Surrogate-model predictions

Task: estimate the ML-estimated r2SCAN+rVV10 result for P63/mmc Ti(10-11) on P63/mmc Ti3AlC2(0001).
Answer: work of separation 4.06 J/m²

Task: estimate the ML-estimated r2SCAN+rVV10 result for cubic Co2MnGa (100) covered by cubic YPd3 (110).
Answer: work of separation 3.96 J/m²

Task: estimate the ML-estimated r2SCAN+rVV10 result for tetragonal Pd4Se (110) covered by orthorhombic PdGe (011).
Answer: work of separation 3.2 J/m²

Q: What does ML-estimated r2SCAN+rVV10 give for anti-Ruddlesden-Popper Ca4P2O (001) covered by rock-salt NdTe (100) (remark: this method failed a lab check: work of separation)?
A: The work of separation is 1.2 J/m².

Q: What does ML-estimated r2SCAN+rVV10 give for Pnma TiSi(001) on P4/mmm FePt(101)?
A: The work of separation is 3.24 J/m².

Q: What does ML-estimated r2SCAN+rVV10 give for orthorhombic Y3Ge5 (011) covered by tetragonal TiH2 (101)?
A: The work of separation is 1.64 J/m².

Q: What does ML-estimated r2SCAN+rVV10 give for P4/nmm HfSiS(001) on Cmcm VB(010)?
A: The work of separation is 2.28 J/m².

Q: What does ML-estimated r2SCAN+rVV10 give for Al (111) on VSi-terminated A15-structured V3Si (001) (remark: this method has passed no lab check, and failed one on pairs that react)?
A: The work of separation is 3.25 J/m².